| crystal | space group | case | theory | remark | result |
|---|---|---|---|---|---|
| Y2O2Te | I4/mmm | Zr on Y's site | ML-r²SCAN with HSE06 band edges | further charges may be stable | (0/-) level relative to the valence band maximum 1.86 eV |
| crystalline AgTi in contact with HfSiO4 | - | - | ML-r2SCAN meta-GGA | a learned potential made the glass; this method failed a lab check | metal gate effective work function 3.98 eV |
| monolayer PtTe2 on ZrTe2 | - | - | ML-r²SCAN+rVV10 with HSE06 band edges | this method failed a lab check | φ_Bn 0.88 eV |
| Cs2Y14Pd3Pb2S18 | R3m | - | ML-r2SCAN meta-GGA | - | estimated electronic band gap 0.10 eV |